Approximate values from a learned model for possibly hypothetical materials (not calculations)

ML-r2SCAN+rVV10 with HSE06 band edges gives 1L-SnSe2 in contact with Pb(100) (remark: this method failed a lab check) an electron injection barrier of 0.1 eV.

ML-r2SCAN+rVV10 with HSE06 band edges gives 1L-BiOI in contact with ZrSiTe (remark: this method failed a lab check) an electron injection barrier of 0.1 eV.

ML-r2SCAN+rVV10 with HSE06 band edges predicts that monolayer WSi2N4 on NbC(100) (remark: this method failed a lab check) has an electron injection barrier of 0.5 eV.

ML-r2SCAN+rVV10 with HSE06 band edges gives 1L-HfS2 in contact with ZrTe2 (remark: this method failed a lab check) an electron injection barrier of 0.3 eV.

ML-r2SCAN+rVV10 with HSE06 band edges predicts that monolayer InSe on NiTe2 (remark: this method failed a lab check) has an electron injection barrier of 0.5 eV.

ML-r2SCAN+rVV10 with HSE06 band edges predicts that 1L-MoS2 in contact with VSe2 (remark: this method failed a lab check) has an electron injection barrier of 1.0 eV.

ML-r2SCAN+rVV10 with HSE06 band edges predicts that 1L-GaSe in contact with Hf(0001) (remark: this method failed a lab check) has an electron injection barrier of 1.6 eV.

ML-r2SCAN+rVV10 with HSE06 band edges gives monolayer phosphorene on Mo(110) (remark: this method failed a lab check) an electron injection barrier of 0.6 eV.

ML-r2SCAN+rVV10 with HSE06 band edges gives 1L-phosphorene in contact with As(0001) (remark: this method failed a lab check) an electron injection barrier of 0.6 eV.

ML-r2SCAN+rVV10 with HSE06 band edges gives 1L-WSSe (S side down) in contact with Au(111) (remark: this method failed a lab check) an electron injection barrier of 0.6 eV.

ML-r2SCAN+rVV10 with HSE06 band edges gives 1L-phosphorene in contact with ZrTe2 (remark: this method failed a lab check) an electron injection barrier of 1.1 eV.

ML-r2SCAN+rVV10 with HSE06 band edges predicts that 1L-Sb2Te3 in contact with PdTe2 (remark: this method failed a lab check) has an electron injection barrier of 0.1 eV.